Surrogate-model predictions for possibly hypothetical materials (not simulated directly)

With ML-r²SCAN+rVV10, we obtain for C8H10O8As2U [P21/c, monoclinic] an incompressibility of 18.7 GPa.
With ML-r²SCAN with HSE06 band edges, we obtain for a K contact to Ge(111) (remark: this method failed a lab check) a φBn of 0.75 eV.
Calculations on ThTi7O16 [P1] with ML-HSE06 yield an estimated electronic band gap of 4.15 eV.
With ML-r²SCAN with HSE06 band edges, we obtain for Sn on Bi's site in Bi6SeO12 [R-3] (remark: further charges may be stable) a (+/0) thermodynamic transition level above the valence band edge of 2.01 eV.
Calculations on Sr at infinite dilution in elemental antimony (Sb) [Fm-3m, cubic] with ML-r²SCAN yield a dissolution energy from the elemental solute of -1.55 eV.
With ML-r²SCAN, we obtain for WPd12Bi3 [P-4] a ΔEf of -0.14 eV per atom.
Calculations on amorphous Fe81P12Ta7 with ML-r²SCAN (remark: a learned potential made the glass; the modulus is about 15% above a fully relaxed glass's) yield a Young's modulus E of 149 GPa.
With ML-r²SCAN, we obtain for Co78Fe11Ta11 amorphous alloy (at.%) (remark: a learned potential made the glass; the modulus is about 15% above a fully relaxed glass's) a Young's modulus E of 166 GPa.